Estimates, from a fitted model

# ML-estimated fundamental gap [eV]; ML-estimated formation enthalpy [eV/atom]; ML-estimated linear thermal expansivity [10⁻⁶/K]
KSnI3 (potassium tin triiodide) = 1.87 -0.96 31.9
BiPSe4 = 1.27 -0.21 14.9
SnH5CCl1.81Br1.19N2 = 3.02 -0.45 28.5
Ru0.98Br0.02S1.9 = 1.40 -0.70 7.3
K1.7O3Rb0.3Zr = 4.88 -2.80 18.0
SrZnSeS (No. 186) = 2.87 -1.61 12.8
SnCu2O3F2 = 2.77 -1.62 10.1
Pb0.15Cd2.85NaSn2O6 = 2.46 -1.47 13.8
BeIn4P4S (No. 160) = 1.68 -0.44 6.0
TmTi2As0.95V0.05O8 = 3.67 -2.96 6.2
Eu0.75Ba0.25S = 1.89 -2.45 14.3
TlSb0.01As0.99Se2 = 1.32 -0.24 20.1
Hg3S2Te = 0.47 -0.20 5.6
Sr0.3Ba0.7HgGeSe4 (Ama2) = 2.37 -0.92 13.6
Ba4.5Mg0.5VN5 = 1.50 -1.00 13.1
LaAg3S3 = 1.89 -0.97 14.3
Mn2P1.88As0.12O7 = 5.58 -2.46 8.8
YHo0.03Sc0.97O3 (No. 62) = 5.90 -3.93 9.0
RbVGeS4 = 1.47 -0.99 19.5
RuGe2PtO2 (No. 122) = 0.87 -0.97 8.2
InAg1.75As1.4375Sb4.3125Se11 = 1.10 -0.25 17.6
CuZnP = 1.26 -0.26 15.4
HgBa0.03Cd0.97Te2 = 0.49 -0.34 4.6
Bi2S5 = 1.11 -0.25 14.0
TeS2 (tellurium disulfide) (No. 5) = 1.82 -0.01 27.1
ZrAg3Se4 = 1.32 -0.65 13.6
Na2In0.6Al1.4SiSe6 = 2.93 -1.01 14.4
GeIn4Se7 = 1.70 -0.56 11.8
Mg4H19Cs19Hg7N4Se19 = 2.06 -0.74 25.2
Na3AgSn3Se8 = 1.76 -0.67 20.6
Ba0.05Ag0.95CoO2.06 = 1.42 -0.99 7.9
TbBrO (No. 129) = 5.28 -3.27 17.4